Ag2MgGeS4 [#31] / ML-r2SCAN+rVV10 / formation energy: -0.6 eV/atom
W(I) alloy at 500 K / ML-r2SCAN / free energy of segregation to grain boundaries: -2.4 eV
ZnCaTe2 [I-42d] / ML-r2SCAN / mean lattice thermal conductivity with one isotope of each element at 300 K by the Boltzmann equation in r2SCAN: 1.2 W/(m K)
PdGa on c-BN(001) / ML-r2SCAN / interface energy: 4.8 J/m²
amorphous aluminum niobium gallium oxide (Nb/(Al+Nb+Ga) = 0.33, Ga/(Al+Nb+Ga) = 0.27) / an ML model of a learned potential / density: 4.2 g/cm³
PdAg2 [Cmcm], (001) surface / ML-r2SCAN+rVV10 / work function: 4.7 eV
ZnRh2Se4 [#227] / ML-r2SCAN (remark: without LO-TO splitting) / highest zone-center phonon: 271 cm-1
a-NbBaON (26.5 at.% Nb, 5.8 at.% Ba, 58.9 at.% O and 8.8 at.% N) / ML-r2SCAN+rVV10 (remark: a learned potential made the glass) / formation energy: -2.8 eV/atom
P42/nmc HfO2(001) on Aea2 Si2CN4(100) / ML-r2SCAN+rVV10 with HSE06 band edges / valence offset (film less substrate): -1.5 eV
Ga2MnS3(11-1) slab [#9] / ML-r2SCAN+rVV10 / ionization potential: 5.9 eV
Ti2SnPb9O12 [Pm] / ML-r2SCAN+U / shear modulus: 19 GPa
Be4CrN4 [#186], N interstitial, growth conditions giving the lowest defect formation energy / ML-r2SCAN with HSE06 band edges (remark: further charges may be stable) / formation energy with Fermi level in mid gap: 5.1 eV